| Formula | Space group | Case | Functional | Surface formation energy [J/m^2] |
|---|---|---|---|---|
| CsO3Pa | Pm-3m, No. 221 | (110)-oriented surface | ML-r²SCAN | 0.9 |